formula; symmetry; case; functional; result
ReCo₂Ni₂; Cmmm; (100) surface; ML-DFT (r2SCAN); adsorption energy E_ads of F at the r2SCAN level -0.91 eV
Ca₂La₄Zn₃N₂; I4/mmm; -; ML-r2SCAN+rVV10; shear elastic modulus 31.4 GPa
Sr2ErTaO6; P21/c; temperature: 300; ML-DFT (r2SCAN); average lattice thermal conductivity κL at 300 K without isotope scattering (Boltzmann transport equation, r2SCAN) 3.18 W/m-K
RbCuZrTe₃; Cmcm; (131) surface; ML-RPBE; ΔE_OH* (RPBE) -0.02 eV